Neural-network predictions for known or invented materials (not simulated directly).

| crystal | symmetry | theory | width of the photon-energy range with hyperbolic dispersion [eV] |
|---|---|---|---|
| Y-In-Ga compound YIn5Ga4 | No. 148 | ML-DFT (r2SCAN) | 0.000 |
| Ca-Pd-Al-Hg compound Ca2Pd4AlHg3 | No. 174 | ML-DFT (r2SCAN) | 0.000 |
| uranium platinum germanide UPt2Ge2 | No. 129 | ML-DFT (r2SCAN) | 0.000 |
| Sr-Ni-In-Sn compound Sr2Ni2In3Sn | No. 8 | ML-DFT (r2SCAN) | 0.000 |
| Mn-Pd-Zn compound MnPd8Zn2 | No. 12 | ML-DFT (r2SCAN) | 0.000 |
| barium lanthanum silicide BaLa2Si2 | No. 127 | ML-DFT (r2SCAN) | 0.000 |
| Y4CBrS2 | No. 10 | ML-DFT (r2SCAN) | 0.001 |
| ZrNiVPd | P4/nmm | ML-DFT (r2SCAN) | 0.000 |
| Hf2AlRe4SiIr3 | No. 12 | ML-DFT (r2SCAN) | 0.000 |
| Sc2Ni5Si | Pbam | ML-DFT (r2SCAN) | 0.000 |
| Y2PS | R-3m | ML-DFT (r2SCAN) | 0.000 |
| GdHf6Zn2CuPd24 | Pmmm | ML-DFT (r2SCAN) | 0.000 |
| SrGdO3 | R-3c | ML-DFT (r2SCAN) | 0.003 |
| Ni-Mo-Mg compound Ni4MoMg3 | No. 123 | ML-DFT (r2SCAN) | 0.000 |
| Sc6Sb2P3Se | No. 12 | ML-DFT (r2SCAN) | 0.000 |
| Pt6In2B | C2/m | ML-DFT (r2SCAN) | 0.000 |